{"compound": "non-crystalline Ti0.55Ge0.23Sc0.22Ox", "method": "ML-DFT-r2SCAN", "remark": "a learned potential made the glass", "predicted gap with tail states [eV]": 3.08}
{"compound": "Sr2ZnSbAs", "space_group": "P21/m", "method": "ML-r2SCAN+rVV10", "hole mass [m_e]": 0.227}
{"compound": "ZnFeON", "space_group": "Pmc21", "system": "missing O atom (v_O)", "method": "ML-r2SCAN with HSE06 band edges", "remark": "further charges may be stable", "transition level above valence band (+1/0) [eV]": 1.03}
{"compound": "Cu(001)/Ga2O3(01−12) (corundum structure) interface", "method": "ML-r2SCAN+rVV10 with HSE06 band edges", "electron barrier [eV]": 1.34}
{"compound": "Tl10Te9Se6", "space_group": "Cmmm", "method": "ML-DFT-r2SCAN", "bulk modulus [GPa]": 26.5}
{"compound": "CuAu(001) (P4/mmm)/GdAlO3(100) (Pnma) stack, fit 3", "method": "ML-r2SCAN+rVV10", "remark": "this method failed a lab check", "work of separation [J/m²]": 1.52}
{"compound": "amorphous Ge53B34Sr13 oxynitride with 30% N", "method": "ML-DFT-r2SCAN", "remark": "a learned potential made the glass", "static dielectric constant": 8.2}
{"compound": "Be3Zn4Te2SeS4", "space_group": "Fdd2", "method": "ML-r2SCAN+rVV10", "hole mass [m_e]": 0.61}
{"compound": "Al0.4375Ga0.5625As0.625P0.375/GaAs0.5625P0.4375 on GaAs(001)", "method": "ML-HSE06 with spin–orbit coupling", "remark": "this method failed a lab check", "electron barrier from the first layer into the second [eV]": 0.04}
{"compound": "non-crystalline Si-Sr-O-N (cation ratio Si:Sr = 89:11, N/(N+O) = 0.35)", "method": "ML-DFT-r2SCAN", "remark": "a learned potential made the glass", "formation energy [eV/atom]": -2.22}
{"compound": "Y2Nb2C3", "space_group": "C2/m", "system": "(001) surface", "method": "ML-DFT-r2SCAN", "surface energy [J/m2]": 1.76}
{"compound": "Ca2In2Ga", "space_group": "P4/mbm", "method": "ML-DFT-r2SCAN", "predicted band gap [eV]": 0.00}
{"compound": "Ni3Cr4NbO12", "space_group": "P1", "system": "(31-4) surface", "method": "ML-r2SCAN+U", "ionization energy [eV]": 5.53}
{"compound": "Ag2CdSiS4", "space_group": "Pmn21", "system": "(110) surface", "method": "an ML model of the study of adsorption in HSE06 (starting from r2SCAN's structures)", "adsorption energy of S by HSE06 [eV]": 1.04}
{"compound": "La6Ag2Al", "space_group": "Immm", "method": "ML-DFT-r2SCAN", "plasma frequency [eV]": 1.72}
{"compound": "amorphous Mo70H20N10 at 2.255 g/cm³", "method": "ML-r2SCAN+rVV10", "remark": "a learned potential made the glass", "formation energy [eV/atom]": 0.20}